Estimated by a model fitted to DFT

compound  theory  remark  interface separation energy [J m⁻²]
Cmcm Zr3AlN(021) on Pm-3m MgAu(110)  ML-r2SCAN+rVV10  -  2.7
I41md TaAs(001) on I-42d CuInSe2(110)  ML-r2SCAN+rVV10  this method failed a lab check: work of separation  2.1
Cr (100) (Im-3m)/GeSb2Te4 (0001) (R-3m) interface  ML-r2SCAN+rVV10  this method failed a lab check: work of separation  1.7
NbPd3 (112) (I4/mmm)/K2SiF6 (111) (Fm-3m) interface  ML-r2SCAN+rVV10  this method failed a lab check: work of separation  0.4
Th (100) (Fm-3m)/Au (111) (Fm-3m) interface  ML-r2SCAN+rVV10  -  3.2
Rh (111) (Fm-3m)/Bi (01-15) (R-3m) interface  ML-r2SCAN+rVV10  -  2.1
LaInO3 (100) (Pnma)/InGaAs2 (112) (P-4m2) [zincblende (110)] interface  ML-r2SCAN+rVV10  -  1.3
ZrO2 (111) (Fm-3m)/LaP (100) (Fm-3m) interface  ML-r2SCAN+rVV10  -  0.8
LaSF (001) (P4/nmm)/KMgH3 (110) (Pm-3m) interface  ML-r2SCAN+rVV10  -  1
Fm-3m PtSn2(110) on P63/mmc Er(10-11)  ML-r2SCAN+rVV10  -  2.7
Ir3Si (110) (I4/mcm)/SrMoO4 (112) (I41/a) interface  ML-r2SCAN+rVV10  this method failed a lab check: work of separation  1.2
P63/mmc Na3As(10-10) on Pn-3m Cu2O(111)  ML-r2SCAN+rVV10  -  0.9
Cmcm HfGe2(021) on Pm-3m VTc(111)  ML-r2SCAN+rVV10  -  4.1
HfB2 (10-11) (P6/mmm)/InSb (100) (F-43m) interface  ML-r2SCAN+rVV10  this method failed a lab check: work of separation  2
Fd-3m TiW(110) [bcc (110)] on R-3m HgIn(11-20)  ML-r2SCAN+rVV10  -  2.5
MgIn2S4 (100) (Fd-3m)/NaLuS2 (10-14) (R-3m) interface  ML-r2SCAN+rVV10  -  0.5